Surrogate-model predictions

| crystal | space group | case | theory | result |
|---|---|---|---|---|
| corundum (Al2O3) | - | Si_{Al}–C_{i} center | estimated hybrid DFT (HSE06) | binding energy E_b (positive = bound) for Si_{Al}^• + C_{i}′ -> (Si_{Al}-C_{i})^× 1.13 eV |
| InGaZnO4 | #10 | Fe_{Zn}–F_{i} center, atomically ordered alloy | ML-hybrid DFT (HSE06) | binding energy E_b (positive = bound) for neutral defects 1.9 eV |
| diamond-cubic Ge | Fd-3m | Si on Ge's site next to interstitial Be | surrogate hybrid DFT (HSE06) | binding energy E_b (positive = bound) for Fermi level in the middle of the gap 0.24 eV |
| 2H-MoS2 | #194 | C_{S}–Ga_{S} center | estimated hybrid DFT (HSE06) | binding energy E_b (positive = bound) for Fermi level at the valence band maximum 1.2 eV |
| m-HfO2 | - | Ag_{Hf}–Si_{Hf} center | ML-estimated hybrid DFT (HSE06) | binding energy E_b (positive = bound) for Ag_{Hf}^× + Si_{Hf}^× -> (Ag_{Hf}-Si_{Hf})^× 1.13 eV |
| wurtzite GaN | P63mc | Hf on Ga's site next to interstitial N | ML-hybrid DFT (HSE06) | binding energy E_b (positive = bound) for Hf_{Ga}^• + N_{i}^× -> (Hf_{Ga}-N_{i})^• 0.57 eV |
| cubic BN | - | Zr_{B}–Cu_{i} center | surrogate hybrid DFT (HSE06) | binding energy E_b (positive = bound) for Zr_{B}′ + Cu_{i}′ -> (Zr_{B}-Cu_{i})′′ 1.46 eV |
| β-Si3N4 | - | Fe_{Si}–Te_{N} center | ML-estimated hybrid DFT (HSE06) | binding energy E_b (positive = bound) for Fe_{Si}′′ + Te_{N}^• -> (Fe_{Si}-Te_{N})′ 2.28 eV |
| cubic Y2O3 | #206 | Vac_{O}–Li_{i} center | surrogate hybrid DFT (HSE06) | binding energy E_b (positive = bound) for neutral defects 0.78 eV |
| β-Ga2O3 | C2/m | N on O's site next to interstitial Cu | estimated hybrid DFT (HSE06) | binding energy E_b (positive = bound) for neutral defects 2.63 eV |
| m-ZrO2 | - | Sn_{Zr}–N_{i} center | ML-estimated hybrid DFT (HSE06) | binding energy E_b (positive = bound) for Sn_{Zr}^× + N_{i}^•• -> (Sn_{Zr}-N_{i})^•• 0.33 eV |
| zinc-blende ZnS | #216 | Ga_{S}–Li_{i} center | ML-estimated hybrid DFT (HSE06) | binding energy E_b (positive = bound) for neutral defects 2.59 eV |
| ordered Hf0.5Zr0.5O2 | #7 | S_{O}–F_{i} center, atomically ordered alloy | ML-estimated hybrid DFT (HSE06) | binding energy E_b (positive = bound) for neutral defects 1.26 eV |
| MgO | Fm-3m | Al on Mg's site next to interstitial Cr | ML-predicted hybrid DFT (HSE06) | binding energy E_b (positive = bound) for Al_{Mg}^• + Cr_{i}^•• -> (Al_{Mg}-Cr_{i})^••• -0.61 eV |
| CuAu-I ordered In0.5Ga0.5As | - | N_{As}–K_{i} center, atomically ordered alloy | ML-hybrid DFT (HSE06) | binding energy E_b (positive = bound) for Fermi level in the middle of the gap 0 eV |
| cubic GaAs | - | O_{As}–Se_{As} center | ML-hybrid DFT (HSE06) | binding energy E_b (positive = bound) for O_{As}^• + Se_{As}^• -> (O_{As}-Se_{As})^•• -0.15 eV |
| alpha-BeO | - | Li_{Be}–Re_{Be} center | estimated hybrid DFT (HSE06) | binding energy E_b (positive = bound) for Li_{Be}′ + Re_{Be}^× -> (Li_{Be}-Re_{Be})′ 0.27 eV |
| tetragonal SnO | - | Cd_{Sn}–La_{Sn} center | surrogate hybrid DFT (HSE06) | binding energy E_b (positive = bound) for neutral defects 0.33 eV |
| zinc-blende AlAs | F-43m | Cl on As's site next to W on Al's site | estimated hybrid DFT (HSE06) | binding energy E_b (positive = bound) for Cl_{As}^• + W_{Al}^× -> (Cl_{As}-W_{Al})^• 1.4 eV |
| B4 ZnO | - | C_{O}–Cl_{O} center | ML-hybrid DFT (HSE06) | binding energy E_b (positive = bound) for C_{O}^× + Cl_{O}^• -> (C_{O}-Cl_{O})^• 0.23 eV |
| Si2N2O | Cmc21 | Na on Si's site next to interstitial Co | estimated hybrid DFT (HSE06) | binding energy E_b (positive = bound) for Na_{Si}^× + Co_{i}^• -> (Na_{Si}-Co_{i})^• 2.64 eV |
| tetragonal rutile SnO2 | - | Mg_{Sn}–Fe_{i} center | ML-hybrid DFT (HSE06) | binding energy E_b (positive = bound) for Mg_{Sn}′′ + Fe_{i}^•• -> (Mg_{Sn}-Fe_{i})^× 2.78 eV |
| 2H-WS2 | - | Si_{W}–Na_{i} center | estimated hybrid DFT (HSE06) | binding energy E_b (positive = bound) for neutral defects 1.82 eV |
| alpha-quartz SiO2 | #154 | Ga_{Si}–Sn_{Si} center | surrogate hybrid DFT (HSE06) | binding energy E_b (positive = bound) for Ga_{Si}′ + Sn_{Si}′ -> (Ga_{Si}-Sn_{Si})′′ -1.11 eV |
| rhombohedral LaAlO3 | R-3c | As on O's site next to Hf on Al's site | ML-hybrid DFT (HSE06) | binding energy E_b (positive = bound) for Fermi level in the middle of the gap 0.31 eV |
| anatase (TiO2) | - | B_{Ti}–H_{i} center | ML-hybrid DFT (HSE06) | binding energy E_b (positive = bound) for B_{Ti}′ + H_{i}^• -> (B_{Ti}-H_{i})^× 0.72 eV |
| 4H-SiC | - | S_{Si}–F_{i} center | surrogate hybrid DFT (HSE06) | binding energy E_b (positive = bound) for Fermi level at the valence band maximum -0.44 eV |
| zinc-blende BAs | - | C_{As}–Fe_{B} center | estimated hybrid DFT (HSE06) | binding energy E_b (positive = bound) for C_{As}′ + Fe_{B}^• -> (C_{As}-Fe_{B})^× 1.19 eV |
| ZnTe | #216 | Zr_{Zn}–Vac_{Te} center | estimated hybrid DFT (HSE06) | binding energy E_b (positive = bound) for Zr_{Zn}^•• + Vac_{Te}^•• -> (Zr_{Zn}-Vac_{Te})^•••• -1.27 eV |
| diamond cubic Si | Fd-3m | Te on Si's site next to interstitial Mn | ML-hybrid DFT (HSE06) | binding energy E_b (positive = bound) for Te_{Si}^• + Mn_{i}^• -> (Te_{Si}-Mn_{i})^•• 0.26 eV |
| alpha-quartz GeO2 | - | Ga_{Ge}–Cl_{i} center | estimated hybrid DFT (HSE06) | binding energy E_b (positive = bound) for Fermi level at the conduction band minimum -0.19 eV |
| cubic ZnSe | - | P_{Se}–Vac_{Se} center | surrogate hybrid DFT (HSE06) | binding energy E_b (positive = bound) for P_{Se}′ + Vac_{Se}^× -> (P_{Se}-Vac_{Se})′ 0.23 eV |